Estimates, from a fitted model

# ML-estimated atomic volume [Å³]; ML-estimated ΔH_f [eV per atom]; ML-estimated melting point T_m [K]; ML-estimated modulus of rigidity [GPa]; ML-estimated incompressibility [GPa]
orthorhombic V2Ni (Pbcn): 12.85 -0.13 1546 73 196
Al6H12O4Cl: 10.82 -1.16 843 29.1 39.4
Ca2La2Co4O11: 11.11 -2.38 1760 76 147
Na4Al3Ge3HO12: 13.20 -2.45 1324 30.8 63
Rb2LiAlF6: 13.65 -3.52 1062 26.5 45.2
Gd3Ni2B2N3: 12.68 -1.21 1959 85 158
RbY0.9La0.1Te2O6: 18.02 -2.06 1223 20.3 34.3
Yb2Si13Ni6: 14.25 -0.49 1479 71 144
YbCr2N5: 10.22 -0.71 1725 97 180
NaHoN2O7: 12.28 -1.39 798 18.4 41.2
Se5SnTb2: 23.9 -1.47 1582 31.3 73
RbMg0.95Cd0.05Br3: 30.8 -1.94 811 9.9 19.0
SrMg5Sb4: 28.4 -0.67 1396 23.5 37.9
Al0.8B1.2O3: 8.44 -3.02 1302 118 167
Ho2Te0.5S0.5O2: 17.59 -3.42 2238 49.6 104
triclinic LaP3H5NO10 (P-1): 11.20 -2.08 828 21.1 43.5
BaH6N4C6Cl2: 12.97 -0.30 627 8.2 15.0
CrFeF6: 12.37 -2.77 1089 36.9 24.1
Rb2TiI6: 40.8 -1.26 762 5.7 11.9
RbMoF6: 17.62 -2.77 618 6.9 10.8
ScBiIn: 25.6 -0.54 1229 26.1 55
Nd3SiSe6Cl: 25.3 -1.78 1485 26.0 53
Mg9BeGeAs8: 21.7 -0.62 1416 30.0 54
Hg2Re2O7: 13.33 -1.29 1304 57 146